Within ML-r²SCAN+rVV10, amorphous lanthanum silicon aluminum sodium oxide (La0.35Si0.28Al0.22Na0.15O1.49) (remark: a learned potential made the glass) is found to have an energy of formation of -3.3 eV per atom.